# Estimates from a network trained on simulations for possibly hypothetical materials (not first-principles results)

We ran ML-r2SCAN+rVV10 on Tl3Zn3Sb5 [Pbam] and found that its solar absorptivity of the opaque material is 43.5 %.
When Ca2PdGe [P21/m] is calculated with ML-r2SCAN meta-GGA, the solar absorptivity of the opaque material is 50.0 %.
We ran ML-r2SCAN+rVV10 on CuTi2Te4 [Fd-3m, #227] and found that its solar absorptivity of the opaque material is 59.3 %.
When Ca2NiGa8 [P4/mmm, #123] is calculated with ML-r2SCAN meta-GGA, the solar absorptivity of the opaque material is 26.4 %.